Estimates, from a fitted model

# ML-estimated energy of formation [eV per atom]; ML-estimated tensile modulus [GPa]
Rb$_6$BaAl$_2$Co$_6$Te$_{13}$, -0.74, 27.3
Co$_8$Pt, -0.05, 229
Rb$_{0.25}$Tl$_{0.75}$Br, -1.1, 17.4
Ti$_2$Ni$_3$, -0.39, 124
Ni0.6375Co0.2125V2Se4, -0.77, 94
Cs$_6$La$_3$Mn$_2$Br$_9$Cl$_{10}$, -2.3, 24.3
Mn2TiTe6, -0.52, 47.5
Hf5Pb3, -0.36, 106
Ag$_3$Se$_2$, -0.11, 37.6
FeAs$_3$, -0.21, 213
Re$_3$As$_4$, -0.15, 247
K2GeSe3, -1.0, 21.1
AgH2FSe, -0.68, 21.9
Zr$_{14}$Mn$_{51}$, -0.18, 177
ScY3O6, -4.0, 188
LiNi, -0.05, 90
Mn$_2$CuGa, -0.15, 135
Cs$_2$KTbF$_6$, -3.6, 41.2
SbTe$_3$, -0.08, 38.3
TbInCl6, -2.0, 21.8
Pb$_5$WO$_8$, -1.5, 44.7
Hf0.9Zr0.1N0.8, -1.8, 349
RuBrO, -0.8, 59
BeGe$_3$S$_7$, -0.56, 42.0
CsCu$_2$H$_5$, -0.01, 24.4
Sn$_5$Bi$_2$Te$_{10}$, -0.28, 46.4
AgOSeN, 0.06, 21.8
DyFeS$_3$, -1.5, 98
La$_3$Ni$_4$Ru, -0.30, 68
ErBi$_2$, -0.61, 63
Yb$_2$SeO$_6$, -2.6, 150
Mg$_2$Sb$_5$, -0.22, 46.7